crystal	symmetry	system	theory	remark	result
Rh21In2P6	Pmmn	-	ML-r2SCAN	-	E_form -0.53 eV per atom
Ge3B6Pt10Rh21	I4cm	-	ML-r2SCAN	-	E_form -0.26 eV per atom
non-crystalline (SiO2)0.685(SrO)0.228(Ta2O5)0.087	-	-	ML-HSE06	a learned potential made the glass	estimated gap with tail states 5.20 eV
BaZn4BiPd3Au	P-4m2	-	ML-r2SCAN	-	G 20.3 GPa
cubic cobalt(110) on tetragonal La2Pd2O5(110)	-	-	ML-r²SCAN+rVV10 with HSE06 band edges	this method failed a lab check	n-SBH 0.78 eV
TlTaOCl4	C2	neutral Cl vacancy defect, Cl-rich	ML-r²SCAN+rVV10	-	E_form 3.17 eV
K2PbTi2O6 (107)	I4/mmm	-	ML-r2SCAN	-	surface energy per unit area 0.67 J/m²
Na4CuAuP2	C2/m	temperature: 300	ML-r2SCAN	-	isotopically pure average lattice thermal conductivity at room temperature (r2SCAN, BTE) 1.69 W m-1 K-1
Hf3Sc9Te4C6S2	Cm	-	ML-r2SCAN	-	estimated electronic band gap 0.00 eV
amorphous Ge11Sb7Ga56Te26	-	-	ML-r2SCAN	a learned potential made the glass	ε_s 21.4
ZnIn2O4	Imma	-	ML-r²SCAN+U, with HSE06's ε∞	-	static dielectric constant ε_0 11.2
BiNb3O9	P21/m	Bi and Nb on each other's sites, charge: 0	ML-r2SCAN	-	formation energy of a pair of neighbouring anti-site defects 2.35 eV
Mo3TaC4	R-3m	neutral C vacancy defect, C-rich	ML-r2SCAN	-	E_form -0.28 eV
Ba16Be16OSe31	C2	-	ML-HSEsol	-	E_form -1.66 eV per atom
Li5Tl4Ag4Zn2In5Se20	I-4	neutral Ag vacancy defect, Ag-rich	ML-r²SCAN+rVV10	-	E_form 1.16 eV
SiCO4	P-3m1	at 300 K	ML-r²SCAN+rVV10	-	κ_L (isotopically pure) 7.2 W m-1 K-1
AgBrRhO4	Imma	-	ML-r²SCAN+U	-	ω_p 1.29 eV
CsRaF3	I4/mcm	-	ML-PBEsol+U	without LO-TO splitting	highest phonon wavenumber at q = 0 (without LO–TO splitting) 293 cm⁻¹
ordered Mg0.2Cd0.8S	I-4	-	ML-r2SCAN	-	E_form -0.98 eV per atom
RuCo5Ga2	I4/mmm	(112) surface	an ML model of the study of adsorption in HSE06 (starting from r²SCAN+rVV10's structures)	-	adsorption energy E_ads of OH calculated with the HSE06 hybrid functional -0.31 eV
cubic LaPb3(110) on cubic calcium sulfide (100)	-	-	ML-r²SCAN+rVV10 with HSE06 band edges	this method failed a lab check	n-SBH 0.61 eV
monolayer PbI2 on Pd(111)	-	-	ML-r²SCAN+rVV10	-	ideal work of separation (unrelaxed) 1.11 J/m²
In0.8125Ga0.1875As0.6875P0.3125/AlAs0.5Sb0.5 on InP(001)	-	-	ML-HSE06 + SOC	this method failed a lab check	electron barrier from the first layer into the second layer 0.88 eV
GeSe	R3m	-	ML-r2SCAN	-	B_0 32.9 GPa
non-crystalline (HfO2)0.72(La2O3)0.22(ZrO2)0.061	-	-	ML-r2SCAN	a learned potential made the glass	ε_s 21.6
CaAg2S2	I41/amd	neutral S vacancy defect, S-rich	ML-r²SCAN+rVV10	-	E_form 2.42 eV
ZnAl (011)	Pnma	-	ML-r2SCAN	-	E_vac − E_F 4.14 eV
NaZnGaSe3	P-4	-	ML-r2SCAN	-	E_form -0.93 eV per atom
Sr2YInO6	P21/c	-	ML-r2SCAN	without LO-TO splitting	highest phonon wavenumber at q = 0 (without LO–TO splitting) 691 cm⁻¹
LaZn25FePt2 (110)	Fmmm	-	ML-r2SCAN	-	surface energy per unit area 1.16 J/m²
non-crystalline (SiO2)0.883(Y2O3)0.117	-	-	an ML model of a learned potential	-	density 2.77 g cm⁻³
AlPt2Au12C9	P4mm	neutral Au vacancy, Au-rich	ML-r2SCAN	-	E_form 0.50 eV